- CuLi$_{3}$Cs$_{4}$Se$_{2}$S$_{2}$ (#115), Li vacancy, in the growth that favours it most: ML-r²SCAN+rVV10 with HSE06 band edges (remark: further charges may be stable) energy of defect formation with the Fermi level at the gap centre -0.2 eV
- Rh–Y metallic glass (82 at.% Rh and 18 at.% Y): ML-r²SCAN (remark: a learned potential made the glass; the modulus is about 15% above a fully relaxed glass's) elastic modulus (E) 106 GPa
- HfPt3 on AlN(000-1): ML-r²SCAN with HSE06 band edges (remark: this method failed a lab check) n-type Schottky barrier height 2.7 eV
- Im-3m Li(100) on R-3m Bi2Te3(0001): ML-r²SCAN+rVV10 (remark: this method failed a lab check) interface separation energy 1.3 J m-2
- BaPtBi (C2/m): ML-r²SCAN+rVV10 (remark: without LO-TO splitting) highest phonon wavenumber at q = 0 (without LO–TO splitting) 146 1/cm
- amorphous Hf0.5Ga0.5O1.5N0.17 on monolayer MoTe2: ML-r²SCAN with hybrid band edges (remark: a learned potential made the glass; this method failed a lab check) conduction band step from MoTe$_{2}$ to Hf$_{0.5}$Ga$_{0.5}$O$_{1.5}$N$_{0.17}$ 1.0 eV
- Dion–Jacobson layered perovskite Nb$_{3}$Ca$_{2}$RbO$_{10}$: ML-r²SCAN E$_{f}$ -3.0 eV per atom
- Na$_{4}$RbCs$_{3}$Sb$_{8}$Se$_{4}$S$_{12}$ (#2), (1-11) slab: ML-r²SCAN+rVV10 surface energy σ 0.3 J m-2
- a-Ge–Si–P–Te (51 at.% Ge, 20 at.% Si, 10 at.% P and 19 at.% Te): ML-r²SCAN+rVV10 (remark: a learned potential made the glass) elastic modulus (E) 60 GPa
- tetragonal HfO$_{2}$ (101) deposited on RuSe$_{2}$ (100): ML-r²SCAN+rVV10 with HSE06 band edges valence band step from RuSe$_{2}$ to HfO$_{2}$ -2.3 eV
- IrVTe4 (Pmn21): ML-r²SCAN+rVV10 estimated band-gap energy 0.0 eV
- Sn$_{3}$RbAs$_{3}$ (#62), Rb vacancy: ML-HSE06 (remark: further charges may be stable) acceptor ionization energy (0/-1) 0.0 eV
- Au$_{15}$Pt$_{2}$CuYLa (#139): ML-r²SCAN plasma energy 4.4 eV
- PrCaSbO (#129): ML-HSE06 (remark: 4f levels left out) estimated band-gap energy 0.4 eV
- Pa$_{2}$NpFr$_{4}$IO$_{12}$ (#8): ML-r²SCAN electron band mass 26 m_0
- Zr$_{3}$Pt gate on a-ZrO$_{2}$, with 2 interfacial O atoms per nm²: ML-r²SCAN (remark: a learned potential made the glass; this method failed a lab check) eWF 3.6 eV
- Ge$_{2}$ON$_{2}$ (110)/Sr$_{3}$SiO$_{5}$ (110): ML-r²SCAN+rVV10 (remark: this method failed a lab check) interface separation energy 1.6 J m-2
- CdSr$_{2}$O$_{3}$ (#164), (21-32) slab, from the bulk band edges: ML-r²SCAN valence band maximum below the vacuum level 4.3 eV
- Be6PtO8 (Cmcm), (120) surface: ML-r²SCAN surface energy σ 1.5 J m-2
- IrSn2 on Ga2AsP(001): ML-r²SCAN with HSE06 band edges (remark: this method failed a lab check) n-type Schottky barrier height 1.2 eV
- Zr$_{3}$Au on top of AlGaAs$_{2}$ (110): ML-r²SCAN specific interface energy γ$_{i}$ -0.2 J m-2
- Zr6Ta2Cu3Rh (P4mm): ML-r²SCAN plasma energy 3.7 eV
- a-SiAlTaBO$_{x}$ (Si:Al:Ta:B = 35:29:18:18): ML-r²SCAN (remark: a learned potential made the glass) ε(0) 6.1
- a-Zr–Te–Se (51 at.% Zr, 29 at.% Te and 20 at.% Se): ML-r²SCAN+rVV10 (remark: a learned potential made the glass) formation energy -0.9 eV per atom
- Sr$_{2}$GeTe$_{4}$ (#40): ML-r²SCAN and r²SCAN+rVV10 ion-clamped dielectric constant 7.1
- K3Li3Fe10Sn2Br40 (P-1): ML-r²SCAN+U+rVV10 hole mass 9 m_0
- Fm-3m SrO(100) on P63/mmc MoSe2(0001): ML-r²SCAN+rVV10 with HSE06 band edges valence band step from MoSe$_{2}$ to SrO 0.0 eV
- a-Al-La-O-N (cation ratio Al:La = 72:28, N/(N+O) = 0.33): ML-r²SCAN+rVV10 (remark: a learned potential made the glass) gravimetric density 4.3 g/cm³
- GaAu$_{4}$Sr$_{5}$ (#123): ML-r²SCAN plasma energy 4.9 eV
- Ag$_{5}$Mg$_{3}$ (#115): ML-PBEsol room-temperature resistivity 4.0 μΩ cm
- CdAlAsSe (Pmn21): ML-r²SCAN bulk elastic modulus 61 GPa
- Li in Pt at 850 K: ML-r²SCAN intergranular segregation free energy 0.0 eV